Values estimated by a neural network for known or invented materials (not calculations)

ML-r²SCAN with HSE06 band edges predicts that β-Ga2O3(100) contacted by MnNi3 (remark: this method failed a lab check) has an electron barrier of 0.45 eV.

ML-r²SCAN with HSE06 band edges predicts that Si(100) contacted by Co2Si, with segregated Ca (remark: this method failed a lab check) has an electron barrier of 0.37 eV.

ML-r²SCAN with HSE06 band edges predicts that Ge(110) contacted by Mo2C (remark: this method failed a lab check) has an electron barrier of 0.48 eV.

ML-r²SCAN with HSE06 band edges predicts that V3Sb on CdZnTe2(110) (remark: this method failed a lab check) has an electron barrier of 0.61 eV.

ML-r²SCAN with HSE06 band edges predicts that ZnS(001) contacted by MoIr3 (remark: this method failed a lab check) has an electron barrier of 1.31 eV.

ML-r²SCAN with HSE06 band edges predicts that Ag on β-Ga2O3(010) (remark: this method failed a lab check) has an electron barrier of 1.29 eV.

ML-r²SCAN with HSE06 band edges gives Ca2In on Ga2AsP(001) (remark: this method failed a lab check) an electron barrier of 0.75 eV.

ML-r²SCAN with HSE06 band edges predicts that AlAs(110) contacted by VSi2 (remark: this method failed a lab check) has an electron barrier of 0.86 eV.

ML-r²SCAN with HSE06 band edges gives ZrVSi on InGaP2(110) (remark: this method failed a lab check) an electron barrier of 0.75 eV.

ML-r²SCAN with HSE06 band edges predicts that ZrPd3 on GaP(001) (remark: this method failed a lab check) has an electron barrier of 1.15 eV.

ML-r²SCAN with HSE06 band edges gives BP(001) contacted by PtTe (remark: this method failed a lab check) an electron barrier of 1.28 eV.

ML-r²SCAN with HSE06 band edges gives Ru on 3C-SiC(110) (remark: this method failed a lab check) an electron barrier of 0.66 eV.